| Formula | Space group | Method | Electron effective mass [mₑ] |
|---|---|---|---|
| KLi3Po2O6 | P-3m1 | ML-r2SCAN+rVV10 | 1.01 |
| PuCs2P4O12 | P21/c | ML-r2SCAN | 17.3 |
| Cu2NaAsO4 | I-42m | ML-r2SCAN | 0.37 |
| Hf2Pa4ZnCuO16 | P1 | ML-r2SCAN+U | 15.2 |